Estimated by a model fitted to DFT

Task: estimate the estimated HSE06 result for a nearest-neighbor pair of a C_i interstitial and an Al vacancy in wurtzite AlN (space group P63mc) (remark: shallow levels aren't counted).
Answer: charge transition level (-2/-3) below the conduction band minimum 1.08 eV

Q: What does ML-estimated HSE06 give for Si substituting for O adjacent to Ta at a site normally held by Hf in monoclinic HfO2 (remark: shallow levels aren't counted)?
A: The (+5/+3) level measured from the valence band maximum is 2.33 eV.

Task: estimate the ML-HSE06 result for the P_N-K_i complex in wurtzite GaN (space group P63mc).
Answer: binding energy when E_F lies at the valence band's top 0.02 eV

Q: What does surrogate HSE06 give for substitutional B on the Ga site adjacent to the Li-on-Ga substitution in β-Ga2O3?
A: The binding energy (positive if they attract) (B_Ga(0) + Li_Ga(0) → B_Ga–Li_Ga(0)) is 0.6 eV.

Task: estimate the ML-predicted r2SCAN result for Ru migration by the vacancy mechanism in CoSi2 (space group Fm-3m) (fluorite-type, on Si's site, paired with a vacancy of Si).
Answer: migration barrier 2.02 eV

Q: What does ML-estimated HSE06 give for Si substituting for Zr paired with a N_i interstitial in monoclinic ZrO2 (remark: shallow levels aren't counted)?
A: The depth of the +3/+2 level below the CBM is 3.68 eV.

Task: estimate the ML-HSE06 result for a single Al atom replacing Ga and the As_Ga substitutional defect side by side in zinc-blende GaAs (space group F-43m) (remark: shallow levels aren't counted).
Answer: +2/+1 charge-state transition energy above the VBM 0.46 eV

Q: What does ML-predicted HSE06 give for the 1NN complex of a vacant W site with one Se atom in place of a host S atom in 2H-WS2?
A: The binding energy (attraction positive) for Se_S(0) + v_W(-2) → Se_S–v_W(-2) is 0.2 eV.

Q: What does estimated HSE06 give for vacancy-assisted As on C sites (with V_C) with charge -1 in 3C-SiC?
A: The migration enthalpy is 4.25 eV.

Task: estimate the surrogate HSE06 result for Nb on the Ca site beside Al on the Ca site in fluorite CaF2.
Answer: energy lowering upon pairing, Al_Ca(-1) + Nb_Ca(-1) → Al_Ca–Nb_Ca(-2) 0.74 eV

Task: estimate the ML-HSE06 result for Ca on Zr's site next to Ta on Hf's site in HfZrO4 (space group Pc) (an ordered alloy) (remark: shallow levels aren't counted).
Answer: (-3/-5) level measured from the valence band maximum 5.38 eV

Q: What does ML-predicted HSE06 give for Ge replacing a Ti atom paired with a N interstitial in anatase (TiO2)?
A: The reaction energy gain for Ge_Ti(0) + N_i(0) → Ge_Ti–N_i(0) is 0.14 eV.

Task: estimate the ML-HSE06 result for Be at a Ge site paired with S replacing an O atom in rutile GeO2 (remark: shallow levels aren't counted).
Answer: thermodynamic 0/-1 level above the valence band 2.03 eV

Q: What does ML-r2SCAN give for P-site Cl with an adjacent P vacancy with charge +3 in InP (zinc-blende)?
A: The kinetic barrier to long-range diffusion is 2.22 eV.

Q: What does ML-r2SCAN give for the 0 state of interstitial Ti in rock-salt MgO?
A: The hopping barrier for long-range diffusion is 0.66 eV.

Task: estimate the ML-HSE06 result for a complex of a hafnium atom occupying an aluminum site and a potassium atom at an interstitial site in alpha-Al2O3 (space group R-3c).
Answer: charge-neutral pair binding energy 2.09 eV